Estimated by a model fitted to DFT

{"compound": "rhombohedral perovskite AlLaO₃", "system": "W(Al)–Sc(La) complex", "method": "estimated HSE06", "binding energy (positive if they attract) (Fermi level at the conduction band's bottom) [eV]": 0.3}
{"compound": "m-ZrO₂", "system": "Sn(Zr)–In(Zr) complex", "method": "estimated HSE06", "binding energy (positive if they attract) (In_Zr(+1) + Sn_Zr(0) → In_Zr–Sn_Zr(+1)) [eV]": 0.19}
{"compound": "diamond (C)", "system": "Ti(C)–Ge(C) complex", "method": "estimated HSE06", "binding energy (positive if they attract) (Ge_C(0) + Ti_C(+1) → Ge_C–Ti_C(+1)) [eV]": 0.01}
{"compound": "ZB GaAs", "system": "Sc(Ga)–Be(Ga) complex", "method": "ML-estimated HSE06", "binding energy (positive if they attract) (Be_Ga(-1) + Sc_Ga(0) → Be_Ga–Sc_Ga(-1)) [eV]": 0.03}
{"compound": "α-SnO", "system": "Si(Sn)–K(Sn) complex", "method": "ML-predicted HSE06", "binding energy (positive if they attract) (K_Sn(-1) + Si_Sn(0) → K_Sn–Si_Sn(-1)) [eV]": 0.32}
{"compound": "zinc-blende GaSb", "system": "Cuᵢ–F(Sb) complex", "method": "ML-estimated HSE06", "binding energy (positive if they attract) (F_Sb(0) + Cu_i(+1) → F_Sb–Cu_i(+1)) [eV]": 0.55}
{"compound": "tungstenite (WS₂)", "space_group": "P6₃/mmc, #194", "system": "P(S)–I(S) complex", "method": "ML-estimated HSE06", "binding energy (positive if they attract) (between neutral defects) [eV]": 1.81}
{"compound": "wurtzite AlN", "space_group": "P63mc", "system": "Be on Al's site next to interstitial Ni", "method": "estimated HSE06", "binding energy (positive if they attract) (Fermi level at mid-gap) [eV]": 1.13}
{"compound": "zinc-blende SiGe", "system": "Hᵢ–Sb(Si) complex, alloy in an ordered configuration", "method": "ML-HSE06", "binding energy (positive if they attract) (Sb_Si(+1) + H_i(-1) → Sb_Si–H_i(0)) [eV]": 0.55}
{"compound": "B1 MgO", "system": "Va(O)–In(Mg) complex", "method": "ML-HSE06", "binding energy (positive if they attract) (In_Mg(+1) + v_O(+1) → In_Mg–v_O(+2)) [eV]": -0.32}
{"compound": "HfSiO4", "space_group": "I41/amd", "system": "Al on Si's site next to a vacancy of Hf", "method": "ML-HSE06", "binding energy (positive if they attract) (Al_Si(-1) + v_Hf(-4) → Al_Si–v_Hf(-5)) [eV]": -1.3}
{"compound": "C-type Y₂O₃", "system": "Beᵢ–I(O) complex", "method": "ML-estimated HSE06", "binding energy (positive if they attract) (Fermi level at the conduction band's bottom) [eV]": 0.43}